Approximate values: calculated results with some random noise added.

The approximate HSE06+SOC (Ansatz) number for the shift of the electron barrier of Sb-doped a-Ti0.33(Si,Ge)0.67/Si0.5Ge0.5 contact sample 4 (dopant on Si site 2, plane 3, coordination: 1 Ge + 3 Si) is -0.57 eV.
Evaluating the shift of the electron barrier for the tin impurity occupying silicon site 1 in plane 3, surrounded by 4 Si, at an amorphous Mo0.33Si0.67 contact on silicon (sample 2) with approximate r²SCAN (VASP, unrelaxed, k points: 4, spin orbit: False) gives 0.02 eV.
If you need the metastable transition level below conduction band (-1/-2) for a pair made of substitutional Hf on the Si site and substitutional S on the O site in alpha-quartz SiO2 (remark: some electrons of Hf_Si–S_O(-2) may be the host's own; the host may rearrange around Hf_Si–S_O(-2)), approximate DFT-HSE06 gives about 0.70 eV.
With approximate r²SCAN+rVV10 with HSE06 band edges, the conduction offset (film less substrate) for a Cmcm InPO4(011)/Pna21 ZnSiN2(010) heterostructure is -1.75 eV.
As for Ti3Fe on amorphous ZrO2 (remark: a learned potential made the glass), the unrelaxed work of separation with approximate DFT-r2SCAN comes out at about 4.75 J/m².
What does approximate r²SCAN with HSE06 band edges give for the hole barrier of a film of Nb5Si3 on Si(001), with interfacial Sc (remark: this method failed its lab check)? 1.0 eV.
For Ti migration by the interstitial mechanism in HfZrO4 (Pc, ordered ferroelectric, charge +2, unpaired electrons: 2) (remark: r2SCAN's barrier changed by +0.37 eV from the smaller supercell to the larger, so it may not be converged in the cell's size; If the spin changes on the way, to 0 unpaired electrons, the barrier in r2SCAN could be as low as 2.49 eV; If the spin changes on the way, to 0 unpaired electrons, the barrier in HSE06 could be as low as 2.69 eV), the approximate DFT-r2SCAN upper bound on the migration barrier (in all three dimensions) is 3.3 eV.
If you need the electron barrier for the a-MgO/GaAs insulator-semiconductor interface (remark: a learned potential made the glass; this method failed its lab check), approximate r²SCAN with hybrid band edges gives about 2.16 eV.
[approximate DFT-r2SCAN] The energy relative to the main interface site (in place of As, in the second atomic layer of GaAs) for Bi_As at the In0.25Ga0.75As/GaAs(001) interface (1.56 × 10¹⁴ atoms per square centimeter) is about -0.07 eV.
This section concerns Mg in place of Ge or Si at the interface of Si0.75Ge0.25 on Si(001) (1.69×10¹⁴ per cm²) (remark: the alloy is an ordered stand-in), whose segregation energy (from the interior of Si) in approximate DFT-r2SCAN is -0.2 eV.
We report the approximate PBE0 binding energy (positive if they attract) (Al_Hf(-1) + Nb_Hf(0) → Al_Hf–Nb_Hf(-1)) for a pair made of substitutional Al on the Hf site and substitutional Nb on the Hf site in monoclinic HfO2 (P21/c) as about -0.07 eV.
Next is Sc in place of Ga or In at the interface of In0.25Ga0.75As on GaAs(001) (1.56×10¹⁴ per cm²), where approximate DFT-r2SCAN puts the energy relative to the main interface site (in place of Ga, in the third atomic layer of GaAs) at 0.24 eV.
At the approximate HSE06+SOC level, the shift of the electron barrier for Ga substituting for Ge in atomic layer 1 of the interface between amorphous Ti0.50Ge0.50 and Ge (site 1, coordinated by 1 Ti and 4 Ge, sample 1) is 0.09 eV.
The migration barrier (in all three dimensions) for H_i migration in diamond-cubic Si (singly negative), according to approximate DFT-HSE06, is about 0.75 eV.
[approximate DFT-r2SCAN] The unrelaxed work of separation for crystalline Ti3Pt deposited on a-Al2O3, with 4.5 interfacial O atoms per nm² (remark: a learned potential made the glass) is about 3.27 J/m².
The hole barrier from the first layer into the second for the GaAs/GaAs0.875P0.125 heterojunction (substrate: GaAs(001)), according to approximate HSE06+SOC, is 0.1 eV.
